Estimates for ideal, clean interfaces

Compound & Method & Remark & Result \\
\hline
Im-3m V(100) on P63/mmc BaAgSb(10-10) & estimated r2SCAN+rVV10 & this method failed a lab check: work of separation & interface separation energy 1.34 J m⁻² \\
Pb(001) on AlPO4(10−12) (berlinite structure) & estimated r2SCAN+rVV10 & this method failed a lab check: a work of adhesion's change between two substrates & work of interfacial separation per unit area 0.25 J m⁻² \\
Immm Sr2PdO3(001) on F-43m AlAs(110) & estimated r2SCAN+rVV10 & - & interface separation energy 0.92 J m⁻² \\
Y₂C(0001) on top of In(110) & estimated r2SCAN+rVV10 & - & interface separation energy 2.23 J m⁻² \\
R32 Ni3S2(01-12) on Pbca PdS2(001) & estimated r2SCAN+rVV10 & this method failed a lab check: work of separation & interface separation energy 1.36 J m⁻² \\
Fm-3m Cu(110) on R-3m RbLaSe2(11-20) & estimated r2SCAN+rVV10 & this method failed a lab check: work of separation & interface separation energy 1.03 J m⁻² \\
Mo₃Si(110) on top of ScAl₃(110) & estimated r2SCAN+rVV10 & - & interface separation energy 4.53 J m⁻² \\
C2/m Ni3Sn4(100) on P4mm BaTiO3(100) & estimated r2SCAN+rVV10 & this method failed a lab check: work of separation & interface separation energy 1.47 J m⁻² \\